Machine-learning estimates, not calculations

Task: estimate the ML-estimated r2SCAN+rVV10 result for anti-ThCr2Si2-type Gd2BiO2 (001) covered by face-centered cubic Pb (100).
Answer: work of separation (WoS) 1.47 J m⁻²

Task: estimate the ML-estimated r2SCAN+rVV10 result for CsCl-type HoMg (100) covered by cubic RuAl (111).
Answer: work of separation (WoS) 4.1 J m⁻²

Task: estimate the ML-estimated r2SCAN+rVV10 result for hexagonal K3P (0001) covered by body-centered cubic Ta (110) (remark: this method failed a lab check: work of separation).
Answer: work of separation (WoS) 0.55 J m⁻²

Q: What does ML-estimated r2SCAN+rVV10 give for trigonal ZrS2 (0001) covered by cubic Sc3InN (110) (remark: this method failed a lab check: work of separation)?
A: The work of separation (WoS) is 1.82 J m⁻².

Task: estimate the ML-estimated r2SCAN+rVV10 result for P63/mmc Sm(0001) on P212121 ZnO2H2(010) (remark: this method failed a lab check: work of separation).
Answer: work of separation (WoS) 2.11 J m⁻²

Q: What does ML-estimated r2SCAN+rVV10 give for P63/mmc Nb2GaC(0001) on Pm-3n V3Ge(110)?
A: The work of separation (WoS) is 4.62 J m⁻².

Task: estimate the ML-estimated r2SCAN+rVV10 result for CsCl-type ErMg (110) covered by rock-salt ThGe (100).
Answer: work of separation (WoS) 2.03 J m⁻²

Task: estimate the ML-estimated r2SCAN+rVV10 result for Mn5Si3-type Ti5Si3 (10-10) covered by rhombohedral MoB2 (10-14).
Answer: work of separation (WoS) 4.03 J m⁻²

Q: What does ML-estimated r2SCAN+rVV10 give for CsCl-type YAg (111) covered by tetragonal TaMoN (001)?
A: The work of separation (WoS) is 1.73 J m⁻².

Task: estimate the ML-estimated r2SCAN+rVV10 result for monoclinic Co2Al9 (001) covered by oP10-CrB4 (100).
Answer: work of separation (WoS) 4.68 J m⁻²

Q: What does ML-estimated r2SCAN+rVV10 give for orthorhombic Ni3B (011) covered by CuAu-type NbIr (110)?
A: The work of separation (WoS) is 4.84 J m⁻².

Task: estimate the ML-estimated r2SCAN+rVV10 result for R-3m MgAl2Se4(0001) on P-3m1 CaCd2As2(0001).
Answer: work of separation (WoS) 0.28 J m⁻²

Task: estimate the ML-estimated r2SCAN+rVV10 result for tetragonal Hf2Ge (112) covered by Cu3Au-type NbIr3 (111).
Answer: work of separation (WoS) 4.58 J m⁻²

Q: What does ML-estimated r2SCAN+rVV10 give for cubic KCl (100) covered by tetragonal Ta2Si (211) (remark: this method failed a lab check: work of separation)?
A: The work of separation (WoS) is 0.5 J m⁻².

Q: What does ML-estimated r2SCAN+rVV10 give for cubic ZrMo2 (110) covered by body-centered cubic W (110)?
A: The work of separation (WoS) is 5.21 J m⁻².

Q: What does ML-estimated r2SCAN+rVV10 give for cubic CaS (100) covered by hexagonal NbN (10-10) (remark: this method failed a lab check: work of separation)?
A: The work of separation (WoS) is 0.48 J m⁻².

Q: What does ML-estimated r2SCAN+rVV10 give for tetragonal K2PdCl4 (100) covered by cubic Ge (111)?
A: The work of separation (WoS) is 0.28 J m⁻².

Q: What does ML-estimated r2SCAN+rVV10 give for I41/amd YSi2(101) on P63/mcm Sc5Ge3(10-10)?
A: The work of separation (WoS) is 2.48 J m⁻².

Task: estimate the ML-estimated r2SCAN+rVV10 result for Fm-3m TaC(100) on Fm-3m NaF(100) (remark: this method failed a lab check: work of separation).
Answer: work of separation (WoS) 1.12 J m⁻²

Task: estimate the ML-estimated r2SCAN+rVV10 result for hexagonal Re (0001) covered by hexagonal YB2 (11-20).
Answer: work of separation (WoS) 3.68 J m⁻²

Q: What does ML-estimated r2SCAN+rVV10 give for trigonal TiS2 (0001) covered by CaCu5-type ThIr5 (10-10) (remark: this method failed a lab check: work of separation)?
A: The work of separation (WoS) is 2.36 J m⁻².

Q: What does ML-estimated r2SCAN+rVV10 give for Fm-3m LaSe(100) on R-3m HgIn(10-14)?
A: The work of separation (WoS) is 1.26 J m⁻².

Q: What does ML-estimated r2SCAN+rVV10 give for hexagonal InGaO3 (10-12) covered by bct In (001) (remark: this method failed a lab check: work of separation)?
A: The work of separation (WoS) is 1.2 J m⁻².

Q: What does ML-estimated r2SCAN+rVV10 give for a Pb (001)/TiSi-terminated Ti5Si3 (10−11) stack (remark: this method has passed no lab check, and failed one on pairs that react)?
A: The interfacial cleavage energy is 1.69 J m⁻².

Task: estimate the ML-estimated r2SCAN+rVV10 result for orthorhombic CaSnO3 (001) covered by mullite-type Bi2Al4O9 (010).
Answer: work of separation (WoS) 0.61 J m⁻²

Task: estimate the ML-estimated r2SCAN+rVV10 result for hexagonal BeO (0001)B covered by delafossite PtCoO2 (0001) (remark: this method failed a lab check: work of separation).
Answer: work of separation (WoS) 3.08 J m⁻²

Task: estimate the ML-estimated r2SCAN+rVV10 result for orthorhombic perovskite GdGaO3 (001) covered by cubic LaAlO3 (110).
Answer: work of separation (WoS) 3.56 J m⁻²

Task: estimate the ML-estimated r2SCAN+rVV10 result for rhombohedral Y2C (0001) covered by tetragonal Ti2N (110).
Answer: work of separation (WoS) 2.32 J m⁻²

Task: estimate the ML-estimated r2SCAN+rVV10 result for I41/amd Sn(100) on P4/nmm LaCuOS(101) (remark: this method failed a lab check: work of separation).
Answer: work of separation (WoS) 0.79 J m⁻²

Q: What does ML-estimated r2SCAN+rVV10 give for P63/mmc NbSe2(0001) on I4/mcm Ta2B(001)?
A: The work of separation (WoS) is 2.61 J m⁻².

Task: estimate the ML-estimated r2SCAN+rVV10 result for I-42d CuInSe2(110) on I-42d ZnSnP2(110).
Answer: work of separation (WoS) 1.5 J m⁻²

Q: What does ML-estimated r2SCAN+rVV10 give for D03 Fe3Si (110) covered by monoclinic Pd7Se2 (001)?
A: The work of separation (WoS) is 3.22 J m⁻².